{"compound": "Ta7Mg6", "space_group": "R-3m", "system": "(01-12) surface", "method": "ML-DFT-r2SCAN", "WF [eV]": 3.79}